Estimates for ideal, clean interfaces

tetragonal ZrSiS(001)/orthorhombic W₂C(101) interface
functional: surrogate r²SCAN+rVV10
ideal work of separation: 2.03 J/m²

cubic Rb₂SnCl₆(111)/cubic Cs₂TeCl₆(111) interface
functional: surrogate r²SCAN+rVV10
ideal work of separation: 0.3 J/m²

cubic La(111)/cubic Ag(111) interface
functional: surrogate r²SCAN+rVV10
ideal work of separation: 2.02 J/m²

P-6m2 WC(10-10) on P21/c La2Si2O7(001)
functional: surrogate r²SCAN+rVV10
remark: this method failed a lab check: work of separation
ideal work of separation: 1.15 J/m²

ZrO₂(110) (polar orthorhombic hafnia structure)–K(110) interface
functional: surrogate r²SCAN+rVV10
remark: this method failed a lab check: a work of adhesion's change between two substrates
ideal work of separation: 0.61 J/m²

P-6m2 MoP(10-10) on P6/mmm LaZn5(11-21)
functional: surrogate r²SCAN+rVV10
ideal work of separation: 2.34 J/m²

orthorhombic Pd₃S(001)/hexagonal MoS₂(0001) interface
functional: surrogate r²SCAN+rVV10
remark: this method failed a lab check: work of separation
ideal work of separation: 1.06 J/m²

Fm-3m CrN(100) on P63/mmc LaSeF(10-10)
functional: surrogate r²SCAN+rVV10
ideal work of separation: 1.01 J/m²

cubic Co₂FeSi(110)/cubic GaN(110) interface
functional: surrogate r²SCAN+rVV10
remark: this method failed a lab check: work of separation
ideal work of separation: 2.44 J/m²

hexagonal Ho(101̄0)/orthorhombic IrGe(011) interface
functional: surrogate r²SCAN+rVV10
ideal work of separation: 4.1 J/m²

rhombohedral LiPb(101̄1)/tetragonal Pr₂O₂Te(101) interface
functional: surrogate r²SCAN+rVV10
remark: this method failed a lab check: work of separation
ideal work of separation: 0.87 J/m²

cubic Pd₃Sn(110)/cubic Cs₂PtCl₆(110) interface
functional: surrogate r²SCAN+rVV10
remark: this method failed a lab check: work of separation
ideal work of separation: 0.66 J/m²

P21/m V2O5(001) on P-3m1 Nd2O2Se(0001)
functional: surrogate r²SCAN+rVV10
ideal work of separation: 0.89 J/m²

tetragonal In(101)/cubic BAs(111)B interface
functional: surrogate r²SCAN+rVV10
remark: this method failed a lab check: work of separation
ideal work of separation: 1.51 J/m²

hexagonal Zr(101̄0)/orthorhombic GdGaO₃(110) interface
functional: surrogate r²SCAN+rVV10
remark: this method failed a lab check: work of separation
ideal work of separation: 2.97 J/m²

KCl(110) (rock salt type)–CuZn(110) interface
functional: surrogate r²SCAN+rVV10
remark: this method failed a lab check: a work of adhesion's change between two substrates
ideal work of separation: 0.42 J/m²

Fm-3m PbSe(100) on Im-3 CoSb3(110)
functional: surrogate r²SCAN+rVV10
ideal work of separation: 0.81 J/m²

tetragonal ZrH₂(101)/cubic NiAl(110) interface
functional: surrogate r²SCAN+rVV10
ideal work of separation: 2.46 J/m²

Cmcm ScSi(010) on I4/m Ti5Te4(110)
functional: surrogate r²SCAN+rVV10
ideal work of separation: 1.3 J/m²

hexagonal Os(0001)/tetragonal BaCu₂O₂(001) interface
functional: surrogate r²SCAN+rVV10
remark: this method failed a lab check: work of separation
ideal work of separation: 1.55 J/m²

hexagonal Hf(101̄1)/rhombohedral TlBiS₂(011̄2) interface
functional: surrogate r²SCAN+rVV10
remark: this method failed a lab check: work of separation
ideal work of separation: 2.52 J/m²

HfC(001) (rock salt type)–Re(0001) interface
functional: surrogate r²SCAN+rVV10
remark: this method has passed no lab check, and failed one on pairs that react
ideal work of separation: 3.47 J/m²

cubic GaAs(100)/cubic ZnGa₂O₄(100) interface
functional: surrogate r²SCAN+rVV10
ideal work of separation: 2.24 J/m²

orthorhombic SrNbO₃(010)/cubic Al(110) interface
functional: surrogate r²SCAN+rVV10
ideal work of separation: 1.91 J/m²